According to ML-r2SCAN+rVV10, a film of CsN₃(100) [I4/mcm] on BeO(0001)A [P6₃mc] has a dipole-induced potential shift at the interface of -0.93 eV.

At the ML-r2SCAN+rVV10 level, a film of ZrSiO₄(110) [I4₁/amd] on BaTiO₃(100) [Amm2] shows a dipole-induced potential shift at the interface of 0.95 eV.

According to ML-r2SCAN+rVV10, R-3m MgAl2Se4(0001) on Fm-3m CeO2(111) has a dipole-induced potential shift at the interface of -0.30 eV.

According to ML-r2SCAN+rVV10, a film of CdGeAs₂(110) [I4̄2d] on IrSb₃(110) [Im3̄] has a dipole-induced potential shift at the interface of 0.45 eV.

At the ML-r2SCAN+rVV10 level, a film of HoTl(110) [Pm3̄m] on CuGaS₂(110) [I4̄2d] shows a dipole-induced potential shift at the interface of -0.91 eV.

According to ML-r2SCAN+rVV10, a film of ThN(100) [Fm3̄m] on CaMg₂As₂(0001) [P3̄m1], fit 2 has a dipole-induced potential shift at the interface of -0.06 eV.

According to ML-r2SCAN+rVV10, a film of PtSi(101) [Pnma] on Y₆WO₁₂(101̄1) [R3̄], fit 2 has a dipole-induced potential shift at the interface of 1.68 eV.

At the ML-r2SCAN+rVV10 level, a film of RbCl(110) [Fm3̄m] on ZnTe(100) [F4̄3m] shows a dipole-induced potential shift at the interface of -1.74 eV.

At the ML-r2SCAN+rVV10 level, a film of MgGeP₂(100) [I4̄2d] on Ca₂GeO₄(010) [Pnma] shows a dipole-induced potential shift at the interface of 2.08 eV.

At the ML-r2SCAN+rVV10 level, I41md NbP(103) on Fd-3m Si(100) shows a dipole-induced potential shift at the interface of 0.23 eV.

According to ML-r2SCAN+rVV10, a film of NiTiO₃(0001) [R3̄] on KAuO₂(001) [Pmmm] has a dipole-induced potential shift at the interface of 2.91 eV.

According to ML-r2SCAN+rVV10, a film of Mg(101̄1) [P6₃/mmc] on MgB₉N(101̄1) [R3̄m] has a dipole-induced potential shift at the interface of -0.42 eV.